Estimated by a model fitted to DFT

film of cubic Cu (110) on cubic YbIn (100) by ML-predicted r²SCAN+rVV10 => work of separation 3.08 J/m²
film of orthorhombic InS (101) on orthorhombic ZnSiN2 (100) by ML-predicted r²SCAN+rVV10 => work of separation 1.5 J/m²
film of orthorhombic YGe (001) on tetragonal TaBO4 (110) by ML-predicted r²SCAN+rVV10 (remark: this method failed a lab check: work of separation) => work of separation 1.35 J/m²
Bi(0001) on BaO(001) (rock salt structure) by ML-predicted r²SCAN+rVV10 (remark: this method failed a lab check: a work of adhesion's change between two substrates) => work of separation 0.39 J/m²
film of orthorhombic FeAl3Si2 (001) on cubic NiMnSb (100) by ML-predicted r²SCAN+rVV10 => work of separation 3.65 J/m²
film of orthorhombic CaPtO3 (010) on tetragonal CsAgO (110) by ML-predicted r²SCAN+rVV10 => work of separation 1.31 J/m²
film of cubic PrH2 (111) on orthorhombic BaCu2S2 (100) by ML-predicted r²SCAN+rVV10 (remark: this method failed a lab check: work of separation) => work of separation 1.52 J/m²
film of rhombohedral Sr3P2O8 (01-15) on cubic ScN (100) by ML-predicted r²SCAN+rVV10 => work of separation 0.89 J/m²
F-43m InP(111)B on R-3m RbHoSe2(0001) by ML-predicted r²SCAN+rVV10 => work of separation 0.5 J/m²
film of hexagonal LiNbO2 (0001) on orthorhombic SnWO4 (010) by ML-predicted r²SCAN+rVV10 => work of separation 1.23 J/m²
interface between K (110) and LaScO3 (010) by ML-predicted r²SCAN+rVV10 (remark: this method failed a lab check: a work of adhesion's change between two substrates) => work of separation 0.82 J/m²
film of tetragonal CoGa3 (100) on cubic PbSe (110) by ML-predicted r²SCAN+rVV10 (remark: this method failed a lab check: work of separation) => work of separation 1.04 J/m²